These calculated values have been blurred a little, so none is exact

monoclinic HZO (Pc), vacancy–fluorine defect pair (V_O–F_O), ordered alloy
functional: approximate hybrid DFT (HSE06)
pair binding energy (positive if bound) for F_O^{-1} + V_O^{-2} ⇌ (F_O-V_O)^{-3}: 0.78 eV

cubic calcium fluoride (Fm-3m), fluorine interstitial (F_i)
functional: approximate hybrid DFT (HSE06)
remark: the host may rearrange around F_i(+1)
(+1/0) defect level above the top of the valence band: 0.55 eV

ZrO2 (P21/c), Ru migration by the interstitial mechanism, monoclinic, charge +4, unpaired electrons: 2
functional: approximate DFT (r2SCAN)
migration energy barrier along the [1 0 1] direction: 2.29 eV

bixbyite indium oxide, vacancy–hafnium defect pair (V_In–Hf_In)
functional: approximate hybrid DFT (HSE06)
remark: the host may rearrange around Hf_In–v_In(+1)
pair binding energy (positive if bound) for Hf_In^{+1} + V_In^{0} ⇌ (Hf_In-V_In)^{+1}: 1.03 eV

4H-SiC (P63mc), vacancy of Si next to interstitial F
functional: approximate hybrid DFT (HSE06)
remark: v_Si–F_i can rearrange into a lower defect; v_Si can rearrange into a lower defect
pair binding energy (positive if bound) for V_Si^{-2} + F_i^{-1} ⇌ (V_Si-F_i)^{-3}: 1.43 eV

cuprite (cuprous oxide), sodium–magnesium defect pair (Na_Cu–Mg_Cu)
functional: approximate hybrid DFT (HSE06)
remark: the host may rearrange around Mg_Cu–Na_Cu(-1); the host may rearrange around Mg_Cu(-1)
pair binding energy (positive if bound) for Mg_Cu^{-1} + Na_Cu^{0} ⇌ (Mg_Cu-Na_Cu)^{-1}: 1.05 eV

wurtzite GaN (P63mc), C on Ga's site next to O on N's site
functional: approximate hybrid DFT (HSE06)
(+2/+1) defect level above the top of the valence band: 2.76 eV

monoclinic hafnium oxide (P2_1/c), lithium–magnesium defect pair (Li_i–Mg_Hf)
functional: approximate hybrid DFT (HSE06)
pair binding energy (positive if bound) for Mg_Hf^{-2} + Li_i^{+1} ⇌ (Mg_Hf-Li_i)^{-1}: 1.11 eV

diamond (carbon), hydrogen–arsenic defect pair (H_i–As_C)
functional: approximate hybrid DFT (HSE06)
(+1/0) defect level below the bottom of the conduction band: 3.39 eV

cubic BAs (F-43m), Si on As's site next to a vacancy of As
functional: approximate hybrid DFT (HSE06)
remark: Si_As–v_As(-2) can rearrange into a lower defect; v_As(-1) can rearrange into a lower defect
pair binding energy (positive if bound) for Fermi energy at the conduction band edge: -0.54 eV

corundum alumina, oxygen-vacancy-assisted migration of oxygen-site nitrogen, 1- charge state
functional: approximate hybrid DFT (HSE06)
remark: At the highest saddle the closed shell isn't the lowest electronic state
migration barrier for 3D diffusion: 5.05 eV

zincblende zinc sulfide, diffusion of interstitial aluminum, 3+ charge state
functional: approximate DFT (r2SCAN)
remark: In r2SCAN a form with the displaced host atom further from the guest, or the host further rearranged, lies up to 0.3 eV below the lowest compact form
migration barrier for 3D diffusion: 1.92 eV

zincblende cadmium telluride (F-43m), indium–chlorine defect pair (In_Cd–Cl_Te)
functional: approximate hybrid DFT (HSE06)
(+2/0) defect level above the top of the valence band: 1.17 eV

α-quartz silica, oxygen–arsenic defect pair (O_i–As_Si)
functional: approximate hybrid DFT (HSE06)
(0/-1) defect level below the bottom of the conduction band: 4.67 eV

β-gallium oxide (C2/m), magnesium–germanium defect pair (Mg_Ga–Ge_Ga)
functional: approximate hybrid DFT (HSE06)
pair binding energy (positive if bound) for Ge_Ga^{+1} + Mg_Ga^{-1} ⇌ (Ge_Ga-Mg_Ga)^{0}: 0.43 eV

2H-aluminum nitride, yttrium–hafnium defect pair (Y_Al–Hf_Al)
functional: approximate hybrid DFT (HSE06)
pair binding energy (positive if bound) for neutral defects: 0.38 eV